Ba2In2Se5 in Pbca | ML-DFT (r2SCAN) | static relative permittivity: 13.1
Cu3TaOSe3 in R3m | ML-DFT (r2SCAN) | static relative permittivity: 7.3
NaCa2LaF8 in Fmm2 | ML-DFT (r2SCAN) | static relative permittivity: 9.2
Ti2Zn6TeSO15 in Cc | ML-DFT (r2SCAN) | static relative permittivity: 17.1
Mg3Mo2O9 in P21/m | ML-r2SCAN and r2SCAN+rVV10 | static relative permittivity: 6.25
Na3OCl in Pm-3m | ML-r2SCAN and r2SCAN+rVV10 | static relative permittivity: 9.5
KCuZr2F11 in P-1 | ML-r2SCAN and HSE06 | static relative permittivity: 8.4
BaCaV4N8 in P-31m | ML-DFT (r2SCAN) | static relative permittivity: 18.5
Cd(OH)Br in P-3m1 | ML-r2SCAN, with HSE06's ε∞ | static relative permittivity: 7.5
BaB38N38 in P-1 | ML-r2SCAN and r2SCAN+rVV10 | static relative permittivity: 6.29
BaMn2(PO4)2 in P-1 | ML-r2SCAN+U and HSE06 | static relative permittivity: 9.2
MgMnSiO4 in P-62c | ML-r2SCAN+U and PBEsol+U | static relative permittivity: 8.5